Estimates for ideal, clean interfaces

V(110) on IrSi(011) (MnP structure) by ML-r²SCAN+rVV10 (remark: this method has passed no lab check, and failed one on pairs that react) => W_sep 4.64 J m-2
rhombohedral NaInSe₂(10-14) covered by tetragonal BaTiO₃(100) by ML-r²SCAN+rVV10 => W_sep 1.11 J m-2
P6/mmm BaAg5(0001) on Pnma Fe3C(010) by ML-r²SCAN+rVV10 => W_sep 2.49 J m-2
orthorhombic TcP₃(100) covered by trigonal SnS₂(0001) by ML-r²SCAN+rVV10 => W_sep 0.43 J m-2
cubic Ag₂MoO₄(111) covered by orthorhombic IrSi(010) by ML-r²SCAN+rVV10 (remark: this method failed a lab check: work of separation) => W_sep 1.46 J m-2
orthorhombic Zn₂PN₃(100) covered by orthorhombic CaNb₂O₆(010) by ML-r²SCAN+rVV10 => W_sep 1.58 J m-2
monoclinic InTaO₄(010) covered by TaN(10-10) [P-62m] by ML-r²SCAN+rVV10 (remark: this method failed a lab check: work of separation) => W_sep 2.98 J m-2
cubic Nb₃Au(100) covered by cubic PaAs(100) by ML-r²SCAN+rVV10 => W_sep 2.85 J m-2
cubic Ca(110) covered by cubic Nb₃Sn(110) by ML-r²SCAN+rVV10 => W_sep 2.27 J m-2
Al3Sc(111) on Y-ended YB2(11−21) (aluminium diboride structure) by ML-r²SCAN+rVV10 (remark: this method has passed no lab check, and failed one on pairs that react) => W_sep 1.77 J m-2
cubic CaO(100) covered by tetragonal Ca₄Bi₂O(001) by ML-r²SCAN+rVV10 => W_sep 0.72 J m-2
trigonal Sb₂Te(0001) covered by cubic Pt(100) by ML-r²SCAN+rVV10 => W_sep 2.5 J m-2
rhombohedral RbDyS₂(0001) covered by tetragonal PrOI(001) by ML-r²SCAN+rVV10 => W_sep 0.14 J m-2
tetragonal CuAl₂(101) covered by cubic Au(110) by ML-r²SCAN+rVV10 => W_sep 2.78 J m-2
tetragonal Ba₂Nb₅O₉(001) covered by tetragonal CoSn₂(101) by ML-r²SCAN+rVV10 => W_sep 1.1 J m-2
CuZn(110)–AlF₃(11−20) interface by ML-r²SCAN+rVV10 (remark: this method failed a lab check: a work of adhesion's change between two substrates) => W_sep 0.27 J m-2
Fm-3m PbSe(111) on F-43m AlSb(111)B by ML-r²SCAN+rVV10 => W_sep 1.03 J m-2
R-3m KErS2(10-14) on F-43m AlP(110) by ML-r²SCAN+rVV10 => W_sep 0.7 J m-2
tetragonal BaMoO₄(101) covered by TaN(10-10) [P-6m2] by ML-r²SCAN+rVV10 (remark: this method failed a lab check: work of separation) => W_sep 0.38 J m-2
cubic Ta₃Al₂C(100) covered by cubic Li(100) by ML-r²SCAN+rVV10 => W_sep 2.47 J m-2
cubic YRh₂(100) covered by cubic MgAg(100) by ML-r²SCAN+rVV10 => W_sep 2.58 J m-2
orthorhombic Cu₂ZnSiS₄(010) covered by orthorhombic Cu₂CdSiS₄(010) by ML-r²SCAN+rVV10 => W_sep 0.84 J m-2
monoclinic Ba₂TiO₄(10-1) covered by monoclinic InNbO₄(110) by ML-r²SCAN+rVV10 => W_sep 1.54 J m-2
tetragonal K₂PdCl₄(001) covered by tetragonal TiAl(001) by ML-r²SCAN+rVV10 (remark: this method failed a lab check: work of separation) => W_sep 0.25 J m-2